Estimates for ideal, clean interfaces

ML-predicted r2SCAN+rVV10 predicts that orthorhombic Pd3B(001) on top of monoclinic Cu2GeS3(010) (remark: this method failed a lab check: work of separation) has a W_sep of 1.71 J/m^2. ML-predicted r2SCAN+rVV10 predicts that P6/mmm TiB2(10-12) on Fm-3m LiF(100) (remark: this method failed a lab check: work of separation) has a W_sep of 0.97 J/m^2.